# Properties predicted by machine learning

formula & space group & case & theory & remark & result \\
\hline
Co₆MnSc₁₅LiTe₅ & Pm, No. 6 & - & ML-r2SCAN & - & bulk modulus B0 69 GPa \\
HfO₂/crystalline AgGa interface, interfacial oxygen 4.5 nm⁻² & - & - & ML-r2SCAN & a learned potential made the glass; this method failed a lab check & effective metal work function 4.69 eV \\
Mn₄Ti₃₀Si₃N₃₄ & I4/mmm, No. 139 & - & ML-r2SCAN & - & bulk modulus B0 267 GPa \\
Cr₂Se₃ (chromium(III) selenide) & Pbcn, No. 60 & nitrogen atom occupying a selenium lattice site, defect formation energy minimized over growth conditions & ML-r2SCAN+rVV10 with HSE06 band edges & further charges may be stable & energy of defect formation with the Fermi level at the gap centre 2.52 eV \\
a-Hf₁₈.₆Si₁₆.₅O₅₃.₈N₁₁ & - & - & ML-r2SCAN+rVV10 & a learned potential made the glass & formation energy -2.98 eV atom⁻¹ \\
ZrSi (010) deposited on ZnTe (111)B, coincidence cell 3 & - & - & ML-r2SCAN+rVV10 with HSE06 band edges & this method failed a lab check & Ec − EF at the interface 1.41 eV \\
MnB2O4 & Pbcm & - & ML-HSE06 & - & electronic dielectric constant 3.12 \\
amorphous Si76Ta17Al7 oxide & - & - & ML-r2SCAN & a learned potential made the glass & formation energy -2.93 eV atom⁻¹ \\